Output of a DFT surrogate for materials that may not exist

With ML-HSE06, we obtain for Co4LiK3As4 [I41/amd] a predicted electronic band gap of 0.0 eV.

Calculations on AgRb3Br4 [Pmn21] with ML-r2SCAN+rVV10 yield a hole effective mass of 4 mₑ.

With ML-r2SCAN+rVV10, we obtain for the (101) surface of KNpH2F8 [P-1] (from the bulk band edges) an ionization potential of 7.8 eV.

Calculations on β-In0.25Ga1.75O3/β-AlIn0.25Ga0.75O3 on β-Al0.5Ga1.5O3(001) with an ML model of a dielectric-dependent hybrid with spin–orbit coupling (remark: this method failed a lab check) yield a valence band offset Ev(β-In0.25Ga1.75O3) − Ev(β-AlIn0.25Ga0.75O3) of 0.2 eV.

With ML-r2SCAN, we obtain for silicon(110) contacted by titanium monoboride an interface energy per unit area of 1.1 J/m2.

Calculations on CuAg3Se2 [I4132] with ML-r2SCAN yield a shear modulus G of 14 GPa.

With ML-r2SCAN+rVV10, we obtain for Fr3Al5Po6Te4Pb [C2/c] a bulk modulus K of 19 GPa.

Calculations on BaAs2Se3 [P-6m2] with ML-r2SCAN yield an E_f of -0.8 eV atom⁻¹.

Calculations on the (10-1) surface of NbTeBr3 [P2/c] with ML-r2SCAN+rVV10 yield a surface energy per unit area of 0.2 J/m2.

With ML-r2SCAN, we obtain for Cu2Ti6La2O7 [Pccm] a predicted electronic band gap of 0.0 eV.

Calculations on a carbon dopant on an antimony site in RuNbSb [F-43m] with ML-HSE06 (remark: further charges may be stable) yield a (0/-1) defect level above the top of the valence band of 0.4 eV.

With ML-r2SCAN, we obtain for an amorphous SiO2/HfO2 gate stack with 50% Sc–50% Ti oxide dipole layer (remark: a learned potential made the glass; this method failed a lab check; the HfO2 is largely crystalline) a threshold voltage shift of -0.07 V.